Surrogate-model predictions

LuIr₂(110) on a TiRe(100) substrate; ML-r2SCAN+rVV10; separation work 5.5 J m-2
P-3m1 HfTe2(0001) on Pnnm CaCl2(100); ML-r2SCAN+rVV10 (remark: this method failed a lab check: work of separation); separation work 0.2 J m-2
CuPd(110) on indium tantalate (1̄11); ML-r2SCAN+rVV10 (remark: this method failed a lab check: a work of adhesion's change between two substrates); ideal work of separation (W_sep) 1.3 J m-2
platinum(111) on a Cu₂MgSiS₄(010) substrate; ML-r2SCAN+rVV10 (remark: this method failed a lab check: work of separation); separation work 1.4 J m-2
scandium borate (101̄1) on a Ca₂Ga₂O₅(010) substrate; ML-r2SCAN+rVV10; separation work 1.2 J m-2
ThRh₃(110) on a praseodymium scandate (100) substrate; ML-r2SCAN+rVV10 (remark: this method failed a lab check: work of separation); separation work 2.3 J m-2
Fddd TiSi2(001) on P42/mnm IrO2(110); ML-r2SCAN+rVV10; separation work 3.7 J m-2
Co₂MnGa(110) on a potassium arsenide (101̄0) substrate; ML-r2SCAN+rVV10 (remark: this method failed a lab check: work of separation); separation work 1 J m-2
titanium hydride (101) on an aluminum(111) substrate; ML-r2SCAN+rVV10; separation work 1.8 J m-2
V₃B₄(001) on a zinc chloride (010) substrate; ML-r2SCAN+rVV10 (remark: this method failed a lab check: work of separation); separation work 1.7 J m-2
ytterbium(111) on a tantalum digermanide (101̄0) substrate; ML-r2SCAN+rVV10; separation work 2.5 J m-2
P63/mmc La(0001) on P4/mmm FeNi(101); ML-r2SCAN+rVV10; separation work 2.9 J m-2